ML estimates (not first-principles results).

ML-r²SCAN+U+rVV10 run on GaCl3 (space group R-3), (01-12) surface finished: predicted gap at face = 4.1 eV
ML-r2SCAN run on ClH4BeAsO4 (100) (space group Pna21, #33) finished: predicted gap at face = 5.4 eV
ML-r2SCAN run on La2MoO6 (110) (space group Pca21, #29) finished: predicted gap at face = 2.8 eV
ML-r²SCAN+rVV10 run on In3GaP4 (space group P-4m2), (114) surface finished: predicted gap at face = 1.1 eV